| Crystal | Functional | Interface energy E_int [J/m2] |
|---|---|---|
| LaH2/GaN (10-10) Schottky contact | ML-r²SCAN | 0.41 |
| YCu5/Si (110) Schottky contact, with Ba segregation | ML-r²SCAN | 0.39 |
| PdTe2 on SiGe(110) | ML-r²SCAN | 0.52 |
| VNi2Ga/Ge (111) Schottky contact | ML-r²SCAN | 0.42 |